# Surrogate-model predictions for known or invented materials (not first-principles results)

Within ML-r2SCAN meta-GGA, ordered FeAs0.5P1.5 (Pm) is found to have a hole mass of 1.37 m0.

C2H2N4O12 (P21/c) was studied in ML-r2SCAN+rVV10, where its hole mass equals 11.2 m0.

GaBeB3TeAs4 (I-4) was studied in ML-r2SCAN+rVV10, where its hole mass equals 0.33 m0.

SrPbF4 (P4/nmm) was studied in ML-r2SCAN+rVV10, where its hole mass equals 3.4 m0.

PrK2SbS4 (P2/c) was studied in ML-r2SCAN+rVV10, where its hole mass equals 0.81 m0.

Within ML-r2SCAN+rVV10, Li2Y2Hf2Zn4SeS11 (P212121) is found to have a hole mass of 1.13 m0.

Mn4SnGe3P4H12I12 (P1) (carriers: holes) was studied in ML-HSE06 with spin-orbit coupling where it matters, averaged at 300 K, over all directions, where its ⟨mh*⟩ (HSE06) equals 1.02 m0.

lithium silver tin sulfide (Li4Ag2Sn3S9) (P21) was studied in ML-r2SCAN meta-GGA, where its hole mass equals 2.10 m0.